Estimated by a model fitted to DFT

At the ML-estimated HSE level, Ta incorporated on the Hf sublattice complexed with Cu incorporated on the Hf sublattice in ferroelectric orthorhombic hafnium(IV) oxide (remark: shallow levels aren't counted) shows a (+1/0) level relative to the valence band maximum of 0.85 eV.
According to estimated HSE, Zr incorporated on the Ga sublattice complexed with O incorporated on the N sublattice in wurtzite gallium mononitride has a binding energy E_b (Fermi level at the conduction band minimum, positive = bound) of -0.15 eV.